Neural-network predictions for materials that may not exist (not first-principles results)

ML-r²SCAN+rVV10 run on Ra6Na2As4S19 (space group R-3m) finished: transverse sound velocity = 1.9 km s⁻¹
ML-r²SCAN+rVV10 run on LaGaTe3 (space group Pnma) finished: transverse sound velocity = 1.9 km s⁻¹
ML-r²SCAN+rVV10 run on Y6IrGe2 (space group P-62m) finished: transverse sound velocity = 2.3 km s⁻¹
ML-DFT-r2SCAN run on Mn2Al4Re3MoRh6 (space group P4/mmm) finished: transverse sound velocity = 3.2 km s⁻¹
ML-r²SCAN+rVV10 run on AgAlCo4Te8 (space group P-1) finished: transverse sound velocity = 2.1 km s⁻¹
ML-DFT-r2SCAN run on HfRh2Cu (space group P4/mmm) finished: transverse sound velocity = 2.7 km s⁻¹
ML-DFT-r2SCAN run on Nb3Zr3AlSn (space group R3) finished: transverse sound velocity = 2.3 km s⁻¹
ML-DFT-r2SCAN run on Mg2Al5As5Ir2Pd2 (space group P4/nmm) finished: transverse sound velocity = 2.5 km s⁻¹
ML-DFT-r2SCAN run on Ni5MgIn4 (space group P4/mmm) finished: transverse sound velocity = 2.3 km s⁻¹
ML-r²SCAN+U run on CuCoV4O12 (space group P1) finished: transverse sound velocity = 2.9 km s⁻¹
ML-DFT-r2SCAN run on La3TiSi6Pd9 (space group P4_2/mmc) finished: transverse sound velocity = 2.5 km s⁻¹
ML-r²SCAN+U run on Lu2BeO4 (space group I-42d) finished: transverse sound velocity = 3.0 km s⁻¹
ML-r²SCAN+rVV10 run on Ba2TiSe3S (space group P-1) finished: transverse sound velocity = 1.8 km s⁻¹
ML-DFT-r2SCAN run on Ni4Cr3 (space group Immm) finished: transverse sound velocity = 3.4 km s⁻¹
ML-DFT-r2SCAN run on LiNdGe (space group P-62m) finished: transverse sound velocity = 2.8 km s⁻¹
ML-r²SCAN+U run on RaSrCu2O4 (space group P4/mmm) finished: transverse sound velocity = 2.8 km s⁻¹